Formula & Symmetry & Case & Theory & Remark & Result \\
\hline
HfSb$_2$O$_7$ (3 1 -2) & C2/c & - & ML-r2SCAN & - & E$_{surf}$ 1.2 J/m^2 \\
β-(In$_x$Ga$_{1-x}$)$_2$O$_3$ (x = 0.125)/β-AlGaO$_3$ heterostructure grown on β-Al$_{0.75}$In$_{0.5}$Ga$_{0.75}$O$_3$(010) & - & - & an ML model of a dielectric-dependent hybrid + SOC & this method failed a lab check & hole barrier from β-In$_{0.25}$Ga$_{1.75}$O$_3$ into β-AlGaO$_3$ 0.0 eV \\
Ba8Fe3N8 & C2/m & (101) surface & ML-r2SCAN & - & work function φ 2.1 eV \\
SiSnBiTe$_4$ & P-1 & - & ML-HSE06 with spin-orbit coupling & - & predicted E$_g$ 0.5 eV \\
SrGa$_6$O$_{11}$ & Cc & - & ML-HSE06 & - & predicted E$_g$ 4.3 eV \\
hexagonal La(0001)/cubic KCl(100) & - & - & ML-r2SCAN+rVV10 & this method failed a lab check & ideal work of separation (W$_{sep}$) 0.4 J/m^2 \\
P63/mmc Mg(10-10) on I-42d AgGaSe2(101), fit 3 & - & - & ML-r2SCAN+rVV10 with HSE06 band edges & this method failed a lab check & electron Schottky barrier 0.1 eV \\
Ag(111) on Sn-ended CaSnO3(010) (orthorhombic perovskite structure) & - & - & ML-r2SCAN+rVV10 & this method failed a lab check & separation work 1.2 J/m^2 \\
amorphous Se$_{0.61}$As$_{0.31}$Sb$_{0.08}$ & - & - & ML-HSE06 & a learned potential made the glass & predicted band gap (tail states excluded) 2.1 eV \\
CuSe2 on Ge(111) & - & - & ML-r2SCAN with HSE06 band edges & this method failed a lab check & electron Schottky barrier 0.4 eV \\
SrYAlTiO$_6$ & P2$_1$ & - & ML-r2SCAN & - & r2SCAN electronic dielectric constant 4.6 \\
N in W at 900 K & - & - & ML-r2SCAN & - & GB segregation free energy -2.8 eV \\
Mg$_2$BeTe$_2$Se (3 1 0) & Cmc2$_1$ & from the bulk band edges & ML-r2SCAN+rVV10 & - & valence band maximum below the vacuum level 6.0 eV \\
Ag$_2$InGaTe$_4$ (1 0 3) & I-42m & from the bulk band edges & ML-r2SCAN+rVV10 & - & valence band maximum below the vacuum level 5.0 eV \\
CuIn$_4$AlTe$_8$ & P-42m & - & ML-HSE06 & - & predicted E$_g$ 1.2 eV \\
Y$_{0.5}$Bi$_{0.5}$Al$_{0.25}$In$_{0.75}$O$_3$/CaHfO$_3$ heterostructure grown on KTa$_{0.5}$Sb$_{0.5}$O$_3$(001) & - & - & an ML model of a dielectric-dependent hybrid + SOC & this method failed a lab check & electron barrier from Y$_{0.5}$Bi$_{0.5}$Al$_{0.25}$In$_{0.75}$O$_3$ into CaHfO$_3$ 1.3 eV \\
Ni(001)/rock salt-type HfN(110) & - & - & ML-r2SCAN+rVV10 & this method failed a lab check & separation work 4.0 J/m^2 \\
α-Bi(SeO$_3$)Cl & - & C$_\text{O}$ defect & ML-r2SCAN with HSE06 band edges & further charges may be stable & (−/0) acceptor level above the valence band 2.7 eV \\
AgTaO$_3$/AgSbO$_3$ heterostructure grown on Ba$_{0.5}$Sr$_{0.5}$GeO$_3$(001) & - & - & an ML model of a dielectric-dependent hybrid + SOC & this method failed a lab check & electron barrier from AgTaO$_3$ into AgSbO$_3$ -2.2 eV \\
Nb$_2$Ga$_3$Zn$_3$ (1 1 3) & P-4m2 & - & ML-r2SCAN & - & E$_{surf}$ 1.7 J/m^2 \\
LiCaP & Pnma & - & ML-r2SCAN & - & ε(0) 16 \\
Ni5Si3 & P63/mcm & (10-10) surface & ML-r2SCAN & - & work function φ 5.0 eV \\
Sr$_2$La$_4$Mg$_3$O$_6$ & I4/mmm & - & ML-r2SCAN & - & compression modulus 72 GPa \\
amorphous aluminum zirconium oxynitride (Al$_{0.78}$Zr$_{0.22}$O$_{0.788}$N$_{0.548}$) & - & - & ML-r2SCAN+rVV10 & a learned potential made the glass & elastic modulus (E) 173 GPa \\
MgCaSn2P4 & I-4 & (110) surface & ML-r2SCAN & - & E$_{surf}$ 0.7 J/m^2 \\
BaLaAlTiO$_6$ & Pmmm & - & ML-r2SCAN & - & electron effective mass m* 1.5 m₀ \\
Co/a-HfO$_2$ stack & - & - & ML-r2SCAN & a learned potential made the glass & ideal work of separation with unrelaxed surfaces 2.1 J/m^2 \\
Mg2ZnO3 & Cmc21 & - & ML-r2SCAN & - & predicted E$_g$ 3.1 eV \\
amorphous Ga$_{0.65}$Si$_{0.23}$Nb$_{0.12}$O$_x$ & - & - & ML-r2SCAN & a learned potential made the glass & static relative permittivity ε$_r$ 10 \\
O-terminated diamond(110) contacted by Pd$_5$B$_2$ & - & - & ML-r2SCAN with HSE06 band edges & this method failed a lab check & electron Schottky barrier 3.2 eV \\
SiHf6C4 & C2/m & (10-1) surface & an ML model of the study of adsorption in HSE06+D4 (starting from r2SCAN's structures) & - & adsorption energy ΔE_O calculated with HSE06+D4 -3.0 eV \\
Rb3SiS3 & C2/m & S vacancy & ML-r2SCAN+rVV10 with HSE06 band edges & further charges may be stable & (−/0) acceptor level above the valence band 3.6 eV \\